Li3Sc2V3Ni4GeO18 (P3m1) by ML-r²SCAN → infrared intensity sum 25023 km/mol
Li₄Cu₃F₁₀ (I4/mmm) by ML-PBEsol+U → infrared intensity sum 4390 km/mol
SrCaLa₄Ti₂O₁₂ (P6₃/m) by ML-r²SCAN → infrared intensity sum 21140 km/mol
Tl₂NiGaF₇ (Imma) by ML-r2SCAN+U and HSE06 → infrared intensity sum 2800 km/mol
Ca₂Nb₃VFeO₁₁ (P2₁/m) by ML-r2SCAN+U and HSE06 → infrared intensity sum 23132 km/mol
Ce2AsON (P3m1) by ML-r²SCAN → infrared intensity sum 9155 km/mol
ZrW2O8 (C2/m) by ML-r2SCAN+rVV10 and r2SCAN → infrared intensity sum 14412 km/mol
Mg₃Cd₂Hg₄S₉ (Pna2₁) by ML-r²SCAN → infrared intensity sum 5441 km/mol